Machine-learning estimates for known or invented materials (not simulated directly)

| formula | method | remark | Schottky barrier to the conduction band [eV] |
|---|---|---|---|
| 1L arsenene in contact with NbN(100) | ML-r²SCAN+rVV10 with HSE06 band edges | this method failed a lab check | 0.34 |
| 1L MoSe2 in contact with Cu(110) | ML-r²SCAN+rVV10 with HSE06 band edges | this method failed a lab check | 0.59 |
| 1L MoSe2 in contact with AuIn2(111) | ML-r²SCAN+rVV10 with HSE06 band edges | this method failed a lab check | 0.61 |
| 1L WSSe (Se side down) in contact with Al(110) | ML-r²SCAN+rVV10 with HSE06 band edges | this method failed a lab check | 0.69 |